According to ML-DFT (r2SCAN), CrSn (P4/nmm) has a lowest plasmon energy of 15.0 eV.
At the ML-DFT (r2SCAN) level, Nb3PdZn (I4mm) shows an interband part of Im ε(ω) at a photon energy of 5 eV of 11.9.
At the ML-r2SCAN with HSE06 band edges level, Cd on Se's site in CdBe2Se3 (Fdd2) (in the growth that favours it most) (remark: further charges may be stable) shows a formation energy (charge +2, Fermi level at VBM) of -0.41 eV.
At the ML-DFT (r2SCAN) level, vanadium monoboride (Cmcm) shows an interband part of Im ε(ω) at a photon energy of 1 eV of 39.8.